Machine-learning estimates, not calculations

compound & space group & case & functional & remark & result \\
\hline
3C-SiC & - & H at an interstitial site and Sr on the C sublattice on neighbouring sites & surrogate HSE06 & shallow levels aren't counted & position of the +1/0 level above the VBM 1.19 eV \\
wurtzite ZnO & - & 1NN complex of Sc substituting for Zn with the O vacancy & surrogate HSE06 & shallow levels aren't counted & transition level for +3/+1 relative to the VBM 1.19 eV \\
silicon & - & complex of a chromium atom at an interstitial site and interstitial nickel & ML-HSE06 & shallow levels aren't counted & +1/0 thermodynamic level (from VBM) 1.06 eV \\
wurtzite GaN & - & complex of an extra, interstitial Be atom and a K atom at an interstitial site & ML-predicted HSE06 & shallow levels aren't counted & transition level for +3/+1 relative to the VBM 2.89 eV \\
monoclinic HfO2 & - & one Al atom in place of a host Hf atom directly beside the Cu-on-Hf substitution & estimated HSE06 & shallow levels aren't counted & transition level above valence band (-2/-3) 2.38 eV \\
alpha-Al2O3 & R-3c & complex of an As_O substitution and a Sn_Al substitution & ML-predicted HSE06 & shallow levels aren't counted & thermodynamic charge transition level (+4/+3) from the valence band 1.02 eV \\
HfZrO4 & Pc & Sb substituting for Zr as a nearest neighbour of one La atom in place of a host Zr atom, an ordered alloy & ML-predicted HSE06 & shallow levels aren't counted & ε(0/-2) referenced to the valence band edge 4.07 eV \\
β-Ga2O3 & - & complex of N occupying one O site and an extra Cl atom between lattice sites at nearest-neighbour separation & ML-HSE06 & shallow levels aren't counted & (+4/+2) level measured from the valence band maximum 0.67 eV \\